Estimates, from a fitted model

Columns: ML-estimated band gap energy [electron volts]; ML-estimated relative permittivity; ML-estimated enthalpy of formation [eV/atom]; ML-estimated volume per atom [Å³ per atom]
Al2SbP = 1.8 11.2 -0.49 24
AlBiFe2O6 = 2.2 26.7 -1.99 11.5
CsAg2P3O9 = 4.2 7.9 -2.08 15.2
Ba2Ge7O16 = 4.9 10.3 -2.23 13.4
Sb2Se2.96S0.04 = 1.2 84 -0.26 27
Ag8.95Mn0.05Ni2O7 = 1.1 13.5 -0.44 13.5
TlSb0.95As0.05Te3 = 0.38 72 -0.15 33
La0.96Fe0.8Ga0.2O3 = 2.3 29.7 -2.85 12.2
NaIrO2 = 1.9 9.5 -1.22 11.1
Sr2TbTaO6 = 4.5 25.5 -3.48 14.2
Ag0.2Li0.8RhO2 = 1.6 14.1 -1.28 10.0
Li3ClO5 = 7.8 6.4 -1.33 10.4
Na3NdC3O9 = 5.8 8.4 -2.21 12.2
Rb2CaBr4 = 6.4 5.8 -2.21 38
AlInHgSe4 = 2.0 12.1 -0.69 27
NaLiZnSe2 = 2.7 11.4 -1.16 21
Sr3S4 = 2.6 11.5 -2.05 26
P2Rh0.3Mg0.7 = 1.3 16.5 -0.58 17.2
CuAsPbSe0.6S2.4 = 1.4 23.3 -0.33 23
Ge0.9Sn0.1O2 = 4.4 11.9 -1.94 10.9
CsAsPbO4 = 3.9 15.6 -1.67 19.4
Ti2B2Te7 = 0.33 17.9 -0.43 25
Mn2CdI4 = 3.1 9.8 -0.71 34
Cs2SnI4.53Cl1.47 = 1.6 8.0 -1.22 41